Surrogate-model predictions

According to ML-estimated HSE06, the nearest-neighbour configuration of the Ti_Si substitutional defect and one Ti atom in place of a host Si atom in 4H-SiC [P63mc] (remark: shallow levels aren't counted) has a ε(0/-1) referenced to the valence band edge of 2.85 eV.
According to ML-estimated HSE06, the Be_i defect with one W atom in place of a host Ga atom as its nearest neighbour in zinc-blende GaAs (remark: shallow levels aren't counted) has a +2/+1 level, VBM-referenced of 0.59 eV.